Machine-learning estimates, not calculations

Task: estimate the estimated HSE06 result for Si on N's site next to a vacancy of Al in wurtzite AlN (remark: shallow levels aren't counted).
Answer: +3/+2 charge-state transition energy above the VBM 1.29 eV

Q: What does ML-HSE06 give for a complex of P in place of one Hf atom and Si on the O site in m-HfO2 (remark: shallow levels aren't counted)?
A: The +7/+5 level relative to the VBM is 1.38 eV.

Q: What does ML-predicted HSE06 give for W occupying one Hf site as a nearest neighbour of substitutional Ta on the Hf site in HfZrO4 [Pc] (an ordered alloy) (remark: shallow levels aren't counted)?
A: The -4/-5 thermodynamic level (from VBM) is 5.39 eV.

Task: estimate the ML-predicted DFT-HSE06 result for N on Si's site next to interstitial vanadium (V, which isn't a vacancy) in diamond cubic Si [Fd-3m] (remark: shallow levels aren't counted).
Answer: (0/+) thermodynamic transition level above the valence band edge 0.54 eV

Task: estimate the ML-estimated HSE06 result for a Na_Ga substitution paired with a Si atom occupying a Ga site in α-GaN (remark: shallow levels aren't counted).
Answer: 0/-1 ionization level above the VBM 0.8 eV